{"formula": "Rh4AgBi", "sg": "Cmcm", "xc": "ML-DFT (r2SCAN)", "Fermi-level DOS including spin-orbit effects [per eV per atom]": 0.97}
{"formula": "ThSbTe4", "sg": "C2/m, #12", "xc": "ML-r2SCAN+rVV10", "Fermi-level DOS including spin-orbit effects [per eV per atom]": 0.407}
{"formula": "AgZnGa2", "sg": "C2/c, #15", "xc": "ML-DFT (r2SCAN)", "Fermi-level DOS including spin-orbit effects [per eV per atom]": 0.279}
{"formula": "Nb2Ni5", "sg": "Ibam, #72", "xc": "ML-DFT (r2SCAN)", "Fermi-level DOS including spin-orbit effects [per eV per atom]": 0.66}
{"formula": "BaNbPt6", "sg": "P4/mmm, #123", "xc": "ML-DFT (r2SCAN)", "Fermi-level DOS including spin-orbit effects [per eV per atom]": 0.391}
{"formula": "Ba2Y4Sc2Bi2S5", "sg": "P4mm, #99", "xc": "ML-r2SCAN+rVV10", "Fermi-level DOS including spin-orbit effects [per eV per atom]": 0.435}
{"formula": "Sr3MnTa3N8", "sg": "R-3m, #166", "xc": "ML-DFT (r2SCAN)", "Fermi-level DOS including spin-orbit effects [per eV per atom]": 0.174}
{"formula": "MnAl6Ge", "sg": "I4/mmm, #139", "xc": "ML-DFT (r2SCAN)", "Fermi-level DOS including spin-orbit effects [per eV per atom]": 0.370}
{"formula": "Ag2CuAsSe4", "sg": "I-42m, #121", "xc": "ML-r2SCAN+rVV10", "Fermi-level DOS including spin-orbit effects [per eV per atom]": 0.119}
{"formula": "BaNi2Zn", "sg": "I23", "xc": "ML-DFT (r2SCAN)", "Fermi-level DOS including spin-orbit effects [per eV per atom]": 0.640}
{"formula": "Ba24Al3Rh2S10Br9", "sg": "P31m", "xc": "ML-r2SCAN+rVV10", "Fermi-level DOS including spin-orbit effects [per eV per atom]": 0.294}
{"formula": "Zr3Ta2Te2Pd2", "sg": "I-4, #82", "xc": "ML-DFT (r2SCAN)", "Fermi-level DOS including spin-orbit effects [per eV per atom]": 0.606}